Machine-learning estimates, not calculations

When potassium at an interstitial site adjacent to gallium-site beryllium in ZB GaAs is calculated with estimated HSE06 hybrid DFT, the E_b (positive means attraction) for Be_{Ga}[-] + K_{i}[+] → (Be_{Ga}-K_{i})[0] is 0.37 eV.

When hafnium-site magnesium adjacent to hafnium-site calcium in ordered Hf0.5Zr0.5O2 (Pc) (an ordered alloy) is calculated with ML-HSE06 hybrid DFT, the E_b (positive means attraction) for neutral defects is 1.37 eV.

We ran estimated r2SCAN meta-GGA on Sn_{i} diffusion in rhombohedral YOF (4+ charge state) and found that its migration barrier is 2.44 eV.

We ran ML-estimated HSE06 hybrid DFT on N on C's site next to Sb on C's site in 4H-SiC (P63mc) and found that its E_b (positive means attraction) for Fermi level at the conduction band minimum is 0.56 eV.